A fitted model's guesses (not simulated directly).

Bi2WSe6O18 in C2/c by ML-r²SCAN + SOC => conduction spin splitting 0.0 meV